These calculated values have been blurred a little, so none is exact.

Going by approximate HSE06, the triple donor level (3+/2+) above Ev for a defect pair of C replacing N and a missing N atom in 2H-AlN should be about 0.07 eV.
The value we adopt for the approximate HSE06 donor level (+/0) above Ev of N on O's site next to Y on Al's site in alpha-Al2O3 (R-3c) is 2.00 eV.
Method: approximate r2SCAN; property: transition level (0/5-) above Ev; structure: a defect pair of F replacing O and Si replacing La in hexagonal La₂O₃ (P-3m1) (remark: some electrons of F_O–Si_La(-5) may be the host's own; F_O–Si_La(-5) may not be converged; the host may rearrange around F_O–Si_La(-5)); value: about 4.41 eV.
As for a defect pair of an interstitial F atom and an interstitial H atom in baddeleyite-type HfO₂ (remark: F_i–H_i can rearrange into a lower defect), the donor level (+/0) above Ev with approximate r2SCAN comes out at 0.71 eV.
Approximate r2SCAN puts the acceptor ionization energy (0/-) for a defect pair of Ti replacing Al and Zn replacing Al in w-AlN at 3.65 eV.
Approximate PBE0 | a beryllium divacancy in wurtzite BeO (P6₃mc) (remark: v_Be–v_Be(+2) can rearrange into a lower defect; v_Be–v_Be(+1) can rearrange into a lower defect; the host may rearrange around v_Be–v_Be(+1); v_Be–v_Be can rearrange into a lower defect) | double donor level (2+/+) above Ev | 0.89 eV
The entry for a defect pair of substitutional B and a C interstitial in C (Fd-3m) records the approximate r2SCAN acceptor ionization energy (0/-) as 1.6 eV.
In the approximate HSE06 description of a defect pair of C replacing O and a missing O atom in cubic In₂O₃ (remark: C_O–v_O(+6) may not be converged; the host may rearrange around C_O–v_O(+4)), the transition level (6+/4+) above Ev is 1.11 eV.
The approximate HSE06 data give the transition level (4+/3+) above Ev for Al on Si's site next to N on O's site in HfSiO4 (I41/amd) (remark: Al_Si–N_O(+4) has rearranged away from the named sites) as about 1.4 eV.
Within the approximate HSE06 approximation, the triple acceptor level (2-/3-) above Ev for a defect pair of Ga replacing Hf and a missing O atom in ordered Hf₀.₅Zr₀.₅O₂ (Pc, modeled as an ordered alloy) takes the value 5.01 eV.
